Learned estimates of DFT results for real and hypothetical materials

an ML model of a learned potential gives amorphous Si0.58Ti0.27Mg0.15O0.925N0.617 a ρ of 3.09 g cm⁻³.